## NbSe₄Zr (Cm, monoclinic)
ML-r2SCAN+rVV10 results
ωp: 2.4 eV

## amorphous Si51Y47Al2 oxynitride with 30% N
an ML model of a learned potential results
mass per unit volume: 4.0 g/cc

## MgTiO₃(0001)/MgGeO₃(110) heterojunction
ML-r2SCAN+rVV10 with HSE06 band edges results
Ev(MgTiO₃) - Ev(MgGeO₃): 0.3 eV

## GeS₅Se₆Si₄ (P2₁/c, monoclinic), (102) slab
ML-r2SCAN+rVV10 results
ionisation energy: 6.0 eV

## ZnS(001) covered by GdB₂
ML-r2SCAN with HSE06 band edges results
remark: this method failed a lab check; 4f levels left out
n-type Schottky barrier height: 0.9 eV

## glassy titanium-molybdenum-hafnium-hydrogen (37 at.% Ti, 31 at.% Mo, 21 at.% Hf and 11 at.% H, 2.798 g/cm3)
ML-r2SCAN+rVV10 results
remark: a learned potential made the glass
energy of formation from the elements: 0.2 eV atom⁻¹

## NaCuTlF6 (P42nm)
ML-DFT-r2SCAN results
formation enthalpy: -2.2 eV atom⁻¹

## Hg₇Te₈Zn (F-43m, cubic)
ML-r2SCAN+rVV10 results
direction-averaged coefficient of linear thermal expansion (CLTE) at room temperature: 5 ×10⁻⁶ K⁻¹

## c-BN(110) covered by PtAl₂
ML-r2SCAN with HSE06 band edges results
remark: this method failed a lab check
n-type Schottky barrier height: 2.7 eV

## AlAsSiSn (R3m, rhombohedral), (11-20) slab
ML-r2SCAN+rVV10 results
ionisation energy: 5.0 eV

## Ge0.875Sn0.125/Si0.15625Ge0.84375 on Si(001)
ML-HSE06 + SOC results
remark: this method failed a lab check
Ec(Si₀.₁₅₆₂₅Ge₀.₈₄₃₇₅) - Ec(Ge₀.₈₇₅Sn₀.₁₂₅): 0.1 eV

## Sb₂Se₃(100) on a TiIr₃(100) substrate
ML-r2SCAN+rVV10 results
remark: this method failed a lab check
interface separation energy: 2.9 J m⁻²

## O₁₆Rb₄ThW₄ (C2/c, monoclinic), Rb vacancy defect (v(Rb))
ML-r2SCAN with HSE06 band edges results
remark: further charges may be stable
(0/-1) CTL above the VBM: 1.4 eV

## β-Al₁.₂₅In₀.₂₅Ga₀.₅O₃/β-Al₁.₂₅Ga₀.₇₅O₃ heterostructure, coherently strained to (001)-oriented β-Ga₂O₃
an ML model of a dielectric-dependent hybrid + SOC results
remark: this method failed a lab check
Ec(β-Al₁.₂₅Ga₀.₇₅O₃) - Ec(β-Al₁.₂₅In₀.₂₅Ga₀.₅O₃): 0.4 eV

## Hf14Ga2CuRh8 (Cmmm)
ML-r2SCAN+rVV10 results
bulk modulus B: 166 GPa

## Br₅IZn₂ (C2, monoclinic), (100) slab
ML-DFT-r2SCAN results
surface energy: 0.1 J m⁻²

## hexagonal GaN(11-20)/CaO(100) heterojunction
ML-r2SCAN+rVV10 with HSE06 band edges results
Ev(GaN) - Ev(CaO): 1.0 eV

## Mg3InGa2Se6S (P-1)
ML-DFT-r2SCAN results
bulk modulus B: 35 GPa

## HfNi₂Pb (I4/mmm, tetragonal), (112) slab
ML-RPBE results
RPBE Ead(COOH): -1.3 eV

## Fe₂P₄Sr₃ (Pnnm, orthorhombic)
ML-r2SCAN+rVV10 results
remark: without LO-TO splitting
highest optical phonon frequency at Γ: 366 1/cm

## CuHfRh₂ (P4₂/mmc, tetragonal), (111) slab
ML-DFT-r2SCAN results
vacuum work function: 4.3 eV

## Rb3MgCrGa (Imm2)
ML-DFT-r2SCAN results
predicted bandgap: 0.0 eV

## Co₆MnN₂Rh₃ (Fd-3m, cubic)
ML-DFT-r2SCAN results
bulk modulus B: 225 GPa

## Bi₂Ga₄N₈O₁₇ (P6₃mc, hexagonal), carriers: electrons
ML-HSE06 with spin-orbit coupling where it matters, over all directions results
electron effective mass: 3 m_0